SiTaS2 in P63/mmc, Ta_Si + Si_Ta antisite pair, charge: 0 / ML-r²SCAN / site-exchange energy for two neighboring atoms 4.3 eV
Ga2AsN in I-42d, (110) surface / ML-r²SCAN / valence band maximum below the vacuum level 5.3 eV
CaMg5O6 in Fmmm / ML-HSE06 / high-frequency relative permittivity 3.1
Cl48S7 in C2, H_i defect / an ML model of the study of a defect (r2SCAN+rVV10, against HSE06's band edges) (remark: further charges may be stable) / E_f(defect) at EF = (EV + EC)/2 for the most favorable chemical potentials 0.9 eV
Mo2PdAu8 in C2/m, (10-1) surface / ML-r²SCAN / workfunction 5.0 eV
rhombohedral Ga2O3(0001) contacted by Ni3Se2(10-11), fit 3 / ML-r2SCAN+rVV10 with HSE06 band edges (remark: this method failed a lab check) / n-type SBH 1.9 eV
In4CdAs4S in R3m, Mo_As defect / ML-r2SCAN+rVV10 with HSE06 band edges (remark: further charges may be stable) / E(+/0) - E_VBM 0.2 eV
Al4SiO8 (1 0 0) surface in C2/m / ML-PBEsol / specific surface energy 0.9 J/m²
K2GaAlS4 in I-4, at 300 K / ML-r2SCAN+rVV10 / lattice thermal conductivity without isotope scattering 1.1 W m⁻¹ K⁻¹
TaFe2Si2 in P-3m1, Ta_Si + Si_Ta antisite pair, charge: 0 / ML-r²SCAN / site-exchange energy for two neighboring atoms 2.5 eV
amorphous Bi60Mg26La14 oxide / ML-r²SCAN (remark: a learned potential made the glass) / low-frequency dielectric constant 21
NbGaBa2O6 in Fm-3m, F_O defect / ML-HSE06 (remark: further charges may be stable) / E(+/0) - E_VBM 4.0 eV
Ca8Rh2In in C2, neutral In vacancy, In-rich / ML-r²SCAN / defect formation energy 1.5 eV
junction between Al0.375Ga0.625As0.6875Sb0.3125 and In0.1875Al0.8125As0.6875Sb0.3125, pseudomorphic on GaAs(110) / ML-HSE06 with spin–orbit coupling (remark: this method failed a lab check) / VBM of Al0.375Ga0.625As0.6875Sb0.3125 relative to In0.1875Al0.8125As0.6875Sb0.3125 0.1 eV
P63mc ZnS(10-10) [4H polytype] on Pca21 Bi2MoO6(120) / ML-r2SCAN+rVV10 (remark: this method failed a lab check) / interface separation energy 0.7 J/m²
Ra3Hf2TeW2O15 (2 0 -1) surface in C2 / ML-r²SCAN / valence band maximum below the vacuum level 5.6 eV
Ca5Cu2O8 in I4/mmm, (112) surface / ML-r2SCAN+U / specific surface energy 1.1 J/m²
BiCu4Ca2Sb3 in P-4m2 / ML-r²SCAN / ħω_p 4.4 eV
Hf9Co5B6Rh10 in P4/mbm / ML-r²SCAN / predicted band-gap energy 0.0 eV
W4As3 in Cm, As_W + W_As antisite pair, charge: 0 / ML-r²SCAN / site-exchange energy for two neighboring atoms 3.9 eV
CoY2Ge6 in C2/m / ML-r²SCAN / bulk modulus K 94 GPa
ScClF6 in Cmcm / ML-DD-r2SCANH with spin-orbit coupling / predicted band-gap energy 8.7 eV
Ni(111) on a TiO2-terminated BaTiO3(001) (cubic perovskite structure) substrate / ML-r2SCAN+rVV10 (remark: this method failed a lab check) / work of interfacial separation per unit area 1.8 J/m²
Rh6Fe5Ge (1 2 3) surface in Immm / ML-r²SCAN / workfunction 4.8 eV
CsClO4 in P4/nmm / ML-r²SCAN / mh 11 m₀
Zn3Al6NpP7S7 (2 1 3) surface in I41/acd, from the bulk band edges / ML-HSE06 / valence band maximum below the vacuum level 5.7 eV
junction between AlAsSb (43.75% Sb) and In0.0625Al0.5625Ga0.375As0.4375Sb0.5625, pseudomorphic on In0.375Al0.625As(001) / ML-HSE06 with spin–orbit coupling (remark: this method failed a lab check) / VBM of AlAs0.5625Sb0.4375 relative to In0.0625Al0.5625Ga0.375As0.4375Sb0.5625 -0.4 eV
ScPdSn in P-62m, Sc migration by the vacancy mechanism, path: the easiest / ML-r2SCAN on a learned potential's paths / migration energy 1.9 eV
CrNiMg14O16 in P4/mmm / ML-HSE06 / predicted band-gap energy 1.7 eV
AlGaN2(10-10)/TaS2 interface / ML-r2SCAN with HSE06 band edges (remark: this method failed a lab check) / n-type SBH 1.9 eV
junction between Zn0.8125Cd0.1875S0.75Se0.25 and HgZnSe (37.5% Hg), pseudomorphic on InP(001) / ML-HSE06 with spin–orbit coupling (remark: this method failed a lab check) / CBM of Hg0.375Zn0.625Se relative to Zn0.8125Cd0.1875S0.75Se0.25 -0.8 eV
ScTi6Si3S3O22 in P21/m / ML-r2SCAN+rVV10 / Tr(κL)/3 of the isotopically pure material at room temperature (BTE, r2SCAN functional) 5 W m⁻¹ K⁻¹